Surrogate-model predictions

compound & space group & case & functional & remark & result \\
\hline
C & Fd-3m & nearest-neighbour pair of an interstitial Cu atom and Sb at a site normally held by C & estimated HSE06 & shallow levels aren't counted & transition level above valence band (+1/0) 2.85 eV \\
wurtzite AlN & - & C on N's site next to Sr on Al's site & ML-estimated HSE06 & shallow levels aren't counted & +2/0 ionization level above the VBM 1.13 eV \\
4H-SiC & - & extra H atom between lattice sites as a nearest neighbour of interstitial K & surrogate HSE06 & shallow levels aren't counted & +2/0 ionization level above the VBM 1.33 eV \\
Si-I & - & Co interstitial next to a Mn_i interstitial & estimated HSE06 & shallow levels aren't counted & transition level above valence band (+2/+1) 0.56 eV \\
alpha-quartz GeO2 & P3121 & interstitial Li and Ti substituting for Ge side by side & ML-HSE06 & shallow levels aren't counted & location of ε(+1/-1) above the valence band edge 4.82 eV \\
InGaZnO4 & P2/m & complex of a calcium atom occupying a zinc site and silicon at an indium site, an ordered alloy & ML-HSE06 & shallow levels aren't counted & +2/+1 ionization level above the VBM 0.03 eV \\
monoclinic HfO2 & - & Br_O-Ta_Hf complex & ML-predicted HSE06 & shallow levels aren't counted & transition level above valence band (+4/+2) 0.55 eV \\
zinc-blende GaAs & F-43m & interstitial Cu and one Mn atom in an interstitial position on neighbouring sites & ML-predicted HSE06 & shallow levels aren't counted & 0/-1 level relative to the VBM 1.34 eV \\
α-GaN & - & first-neighbour pair formed by Na on the Ga sublattice and substitutional Be on the Ga site & ML-estimated HSE06 & shallow levels aren't counted & (+1/0) level measured from the valence band maximum 0.23 eV \\
rock-salt MgO & - & Ba_Mg-Lu_Mg pair & ML-HSE06 & shallow levels aren't counted & transition level above valence band (+2/+1) 0.25 eV \\
ZrSiO4 & I41/amd & complex of nitrogen at an oxygen site and interstitial copper & surrogate HSE06 & shallow levels aren't counted & thermodynamic +3/+2 level above the valence band 0.7 eV \\
α-quartz SiO2 & P3221 & Se substituting for O immediately neighbouring an extra Li atom between lattice sites & estimated HSE06 & shallow levels aren't counted & ε(+1/-1) referenced to the valence band edge 6.2 eV \\
β-Ga2O3 & - & niobium at a gallium site paired with a Ti_Ga substitution & ML-predicted HSE06 & shallow levels aren't counted & transition level above valence band (+1/0) 3.71 eV \\
HfSiO4 & I41/amd & V_Hf vacancy next to an O vacancy & ML-estimated HSE06 & shallow levels aren't counted & ε(+2/0) − E_V 1.25 eV \\
h-BN & P63/mmc & Fe interstitial adjacent to a single Ge atom replacing B & ML-HSE06 & shallow levels aren't counted & transition level for -1/-2 relative to the VBM 5.54 eV \\
rhombohedral LaAlO3 & - & Y on the Al sublattice directly beside substitutional Lu on the Al site & ML-HSE06 & shallow levels aren't counted & thermodynamic +1/0 level above the valence band 0.34 eV \\
cuprite (Cu2O) & - & complex of a Ga atom occupying a Cu site and a Ge atom occupying a Cu site & ML-estimated HSE06 & shallow levels aren't counted & 0/-1 level, VBM-referenced 1.94 eV \\
beta-Si3N4 & P63/m, #176 & complex of the vanadium interstitial and O at the N position & ML-DFT-HSE06 & shallow levels aren't counted & transition level above valence band (+3/+2) 1.36 eV \\
θ-Al2O3 & - & K_i interstitial beside the O vacancy & surrogate HSE06 & shallow levels aren't counted & (+1/0) level measured from the valence band maximum 5.48 eV \\
alpha-SnO & P4/nmm & substitutional potassium on the tin sublattice beside an arsenic atom occupying an oxygen site & surrogate HSE06 & shallow levels aren't counted & transition level above valence band (0/-1) 0.39 eV \\
bixbyite In2O3 & - & Ca_In-Zr_In pair & surrogate HSE06 & shallow levels aren't counted & +1/0 level relative to the VBM 0.32 eV \\
HfZrO4 & Pc & single La atom replacing Hf and C substituting for Hf on neighbouring sites, an ordered alloy & ML-estimated HSE06 & shallow levels aren't counted & energy of the +2/+1 transition above the valence band top 0.76 eV \\
2H-WSe2 & P63/mmc & one In atom in place of a host W atom next to the Si-on-W substitution & ML-estimated HSE06 & shallow levels aren't counted & ε(0/-1) − E_V 0.26 eV \\
bixbyite Sc2O3 & - & Be_Sc-V_O pair & ML-predicted HSE06 & shallow levels aren't counted & +2/+1 charge-state transition energy above the VBM 0.67 eV \\